compound & theory & specific mass [g/cm3] \\
\hline
amorphous S₇₁Ge₁₇Se₁₀Ga₂ & an ML model of a learned potential & 2.49 \\
amorphous Al₂O₃-Y₂O₃-Ta₂O₅-SiO₂ (molar ratio 49.1:17.9:11.6:21.4) & an ML model of a learned potential & 4.20 \\
amorphous Te₄₈As₂₁Ge₂₁Ga₁₀ & an ML model of a learned potential & 5.18 \\
amorphous Te₆₃Si₂₄As₁₃ & an ML model of a learned potential & 4.56 \\
amorphous La51Al22Ti17Si10 oxide & an ML model of a learned potential & 4.98 \\
amorphous Sc₂O₃-Y₂O₃-SiO₂ (molar ratio 37.6:22.4:40) & an ML model of a learned potential & 3.94 \\
amorphous Te₅₁Ge₂₂Sb₂₁S₆ & an ML model of a learned potential & 5.59 \\
amorphous Se₄₇Si₃₃Ge₂₀ & an ML model of a learned potential & 3.66 \\
amorphous Si₀.₄₈Sc₀.₃₆Ti₀.₀₉Ta₀.₀₇O₀.₉₉N₀.₅₈ & an ML model of a learned potential & 3.68 \\
amorphous Al₂O₃-Ta₂O₅-SiO₂-TiO₂ (molar ratio 32.5:26.2:27:14.3) & an ML model of a learned potential & 4.45 \\
amorphous Si₀.₄₇Ta₀.₄₄Sc₀.₀₉O₁.₄₂N₀.₅ & an ML model of a learned potential & 5.04 \\
amorphous Te₄₈S₂₉As₂₃ & an ML model of a learned potential & 4.67 \\
amorphous Sb16Se26Te58 & an ML model of a learned potential & 5.63 \\
amorphous SiO₂-TiO₂ (27 mol% TiO₂, balance SiO₂) & an ML model of a learned potential & 2.48 \\
amorphous Si48Ta33Y19 oxynitride with 23% N & an ML model of a learned potential & 4.99 \\
amorphous SiO₂-Al₂O₃-SrO (molar ratio 48.5:21.2:30.3) & an ML model of a learned potential & 3.05 \\
amorphous Si₀.₈La₀.₂O₁.₄₁N₀.₃₃ & an ML model of a learned potential & 3.33 \\
amorphous S₅₄As₃₀Si₁₆ & an ML model of a learned potential & 2.47 \\
amorphous Si73Y16Ti5Ta6 oxide & an ML model of a learned potential & 2.98 \\
amorphous Y₂O₃-doped SiO₂ (12.4 mol% Y₂O₃) & an ML model of a learned potential & 2.81 \\
amorphous Mg53Si47 oxynitride with 39% N & an ML model of a learned potential & 2.82 \\
amorphous Ga₀.₆₃Al₀.₂₅Y₀.₁₂O₁.₃₇N₀.₀₉ & an ML model of a learned potential & 4.13 \\
amorphous Si40Mg37Al14Ti9 oxynitride with 26% N & an ML model of a learned potential & 2.85 \\
amorphous Ge17As7Te35S41 & an ML model of a learned potential & 3.96 \\